Paired Zn-on-Hg and Hg-on-Zn antisites in HgZnTe2 (I-42d, tetragonal) (charge: 0) was studied in ML-r2SCAN+rVV10, where its site-exchange energy for two neighboring atoms equals 0.09 eV. the junction between ZnSTe (Te content 31.25%) and Al0.1875Ga0.8125As0.75P0.25 on Al0.75Ga0.25As(110) was studied in ML-HSE06 + spin-orbit coupling (remark: this method failed a lab check), where its ΔEv (ZnS0.6875Te0.3125 relative to Al0.1875Ga0.8125As0.75P0.25) equals -0.45 eV. the junction between AlAsSb (Sb content 18.75%) and In0.5Ga0.5As0.1875P0.8125 on Si0.5Ge0.5(110) was studied in ML-HSE06 + spin-orbit coupling (remark: this method failed a lab check), where its ΔEv (AlAs0.8125Sb0.1875 relative to In0.5Ga0.5As0.1875P0.8125) equals 0.15 eV. a ZrCo2/GaN (000-1) Schottky junction was studied in ML-r2SCAN meta-GGA, where its energy per unit interface area equals 0.36 J/m². Within ML-r2SCAN meta-GGA, a CuNbN2(01-12) slab (R-3m, rhombohedral) is found to have a surface formation energy of 0.83 J/m². Within ML-r2SCAN+rVV10, orthorhombic AlGaN2 (110) [wurtzite (10-10)] with a cubic GaP (111)B overlayer (remark: this method failed a lab check) is found to have an interface separation energy of 1.87 J/m². Hf3Ta3Mg2C4 (P-3m1, trigonal) was studied in ML-r2SCAN meta-GGA, where its E_form equals -0.64 eV atom⁻¹. Within ML-r2SCAN meta-GGA, the (001) surface of Li4Ag3S (Cmcm) is found to have an E_vac − EF of 3.24 eV. Ba2Au2Cd2Se5 (Cc, monoclinic) (calculated at 300 K) was studied in ML-r2SCAN meta-GGA, where its κL (isotopically pure) equals 0.46 W/m-K. Bi_{Pb} in Pb3ZrTi2O9 (Cm, monoclinic) (at the allowed chemical potentials that minimize its formation energy) was studied in ML-r2SCAN with HSE06 band edges (remark: further charges may be stable), where its formation energy (EF = Eg/2) equals -0.14 eV. The (001) surface of Ni3Ag (P4/nmm) was studied in ML-r2SCAN meta-GGA, where its E_ads(O) from r2SCAN equals 2.01 eV. Ca7NiCr8O32 (P-1) was studied in ML-r2SCANh, where its estimated bandgap energy equals 3.06 eV. Within ML-HSE06 hybrid DFT, a Sn2TeS(101) slab (P2_1/m, monoclinic) (from the bulk band edges) is found to have an ionisation energy of 4.59 eV. Within ML-HSE06 hybrid DFT, N_{Ga} in GaSc3N4 (P-43m, cubic) (remark: further charges may be stable) is found to have a (+1/0) thermodynamic transition level above the valence band edge of 1.59 eV. Cr2Ru5 (C2/c, monoclinic) was studied in ML-r2SCAN meta-GGA, where its ωp equals 3.34 eV. Within an ML model of the study of a defect (r2SCAN, against HSE06's band edges), H_{i} in HfZr3O8 (P1, triclinic) (remark: further charges may be stable) is found to have a defect formation energy for a midgap Fermi level, minimized over the allowed atomic chemical potentials of 0.96 eV. The (001) surface of BaPr2CoS5 (I4/mcm) (from the bulk band edges) was studied in ML-HSE06 hybrid DFT (remark: 4f levels left out), where its ionisation energy equals 6.45 eV. K7Na3Ca3I2Cl15 (Cmc21) (at 300 K) was studied in ML-r2SCAN+rVV10, where its κL (isotopically pure) equals 0.61 W/m-K. monolayer MoSSe (Se side down) on VN(100) was studied in ML-r2SCAN+rVV10, where its unrelaxed W_sep equals 0.57 J/m². Within ML-r2SCAN meta-GGA, LuZrTa8B2 (Pmma) is found to have a shear modulus of 78 GPa. orthorhombic LaYO3 (100) with a cubic SrO (100) overlayer was studied in ML-r2SCAN+rVV10 (remark: this method failed a lab check), where its interface separation energy equals 0.81 J/m². Within ML-r2SCAN+rVV10, P42/mnm MgF2(110) on R-3m RbSmSe2(0001) (remark: this method failed a lab check) is found to have an interface separation energy of 0.18 J/m². Within ML-r2SCAN+U, Sr13CdSi4Mo3O28 (P3121) is found to have an electron effective mass m* of 5.7 m0. Within ML-r2SCAN meta-GGA, the (111) surface of RuTi2O (Cmmm) is found to have an E_vac − EF of 3.87 eV.